| Crystal | Space group | Method | Reflectivity at the dip [%] |
|---|---|---|---|
| Sr3Si6Ag4Ir9 | No. 156 | ML-DFT-r2SCAN | 44.7 |